Estimates, from a fitted model

Columns: ML-estimated highest phonon frequency [cm⁻¹]; ML-estimated formation enthalpy [eV/atom]; ML-estimated linear thermal expansion coefficient [ppm/°C]
cubic Br$_6$Cs$_3$Pr (space group Fm$\bar{3}$m), 167 -2.16 33.4
NiO$_3$S, 1063 -1.31 13.5
HNaSi$_2$, 1425 -0.09 22.5
Li0.0712Cu1.7088Se, 285 -0.22 17.2
Cd2Ni, 203 -0.06 17.6
Mn2.91Sn0.09O4, 657 -2.03 9.5
cubic Hf$_{0.1}$Zr$_{0.9}$N$_{1.06}$ (space group Fm$\bar{3}$m), 546 -1.92 7.9
CdF, 284 -1.77 25.2
FHfN, 710 -2.82 8.1
B$_2$Na$_2$Ni, 945 -0.06 19.8
Br$_2$OS, 988 -0.46 36.6
AsH$_4$NdO$_6$, 2453 -1.84 14.8
MgMoO$_6$Zn$_2$, 813 -2.15 10.6
Cd3V2S8, 480 -0.74 11.9
AgBePS$_4$, 612 -0.56 10.9
Cs$_3$Ge$_9$V$_2$, 293 -0.21 20.1